Estimates, from a fitted model

Columns: ML-estimated fundamental band gap [eV]; ML-estimated highest phonon frequency [THz]; ML-estimated formation enthalpy [eV/atom]; ML-estimated dielectric constant; ML-estimated average volume per atom [Å³]
Rb2NaBiCl6 is 3.2 7.82 -1.7 11 30.5
GePHO5 is 6.2 66.5 -2.1 7.0 10.57
CdSiSb2 is 1.0 10.0 -0.03 15 29.2
Ag3Hg2Al3Te8 is 1.3 9.71 -0.35 12 30.2
P1.9As0.1O5 is 5.9 41.8 -2.2 5.5 12.45
Ga0.68In0.32As0.29P0.71 (F-43m) is 1.9 10.8 -0.45 12 22.4
Ag3VSeS3 is 1.3 13.5 -0.42 6.7 24.1
Li3In0.96Ga0.04P2 is 1.9 12.1 -0.70 14 17.69
Sr2H2Ga4O9 is 4.4 55.2 -2.3 11 11.77
Y0.95Dy0.05AgS2 is 2.5 9.36 -1.6 15 22.3
Ag2ZnSiSe4 is 2.4 12.7 -0.48 9 23.7
Rb2NaY3Br12 is 4.9 6.46 -2.1 6.9 34.8
PrBiS3 is 1.0 8.99 -1.4 40 24.2
GaAs0.86Bi0.14 is 0.63 8.09 -0.35 15 23.7
HfCsVO5 is 2.9 29.0 -3.0 13 16.92
Al2ZnTe2S2 is 3.0 13.1 -0.9 9 25.3